Estimates from a network trained on simulations (not calculations):

Calculations on TiSi<sub>2</sub> (010) (Cmcm)/Nb<sub>2</sub>O<sub>5</sub> (111) with ML-r2SCAN+rVV10 with HSE06 band edges (remark: this method failed a lab check) yield a Schottky barrier to the conduction band of 0.36 eV.
With ML-DFT-r2SCAN, we obtain for amorphous As35In23Se42 (remark: a learned potential made the glass) a total dielectric constant (electronic + ionic) of 17.6.
Calculations on the (102) surface of Ni2PdPt3 [P4/mmm] with ML-DFT-r2SCAN yield a surface formation energy of 1.91 J/m².
Calculations on Ba10V6O25 [P-6] with ML-DFT-HSE06 yield an estimated band-gap energy of 3.64 eV.
Calculations on a (0 1 0)-oriented MnKO2 surface [P-1] with ML-DFT-r2SCAN yield a VBM depth below vacuum of 2.37 eV.
With ML-HSE06 + spin-orbit coupling, we obtain for In0.1875Al0.8125P/Hg0.1875Zn0.8125S0.5Se0.5 on AlAs(001) (remark: this method failed a lab check) a conduction band lineup (Hg<sub>0.1875</sub>Zn<sub>0.8125</sub>S<sub>0.5</sub>Se<sub>0.5</sub> measured from In<sub>0.1875</sub>Al<sub>0.8125</sub>P) of -0.23 eV.
Calculations on the Ca<sub>5</sub>Ag<sub>3</sub>/CdSe (0001) contact with ML-DFT-r2SCAN yield an energy per unit interface area of -2.68 J/m².
Calculations on HfTiB4 [P4mm] with ML-DFT-PBEsol yield a room-temperature resistivity of 6.3 uOhm cm.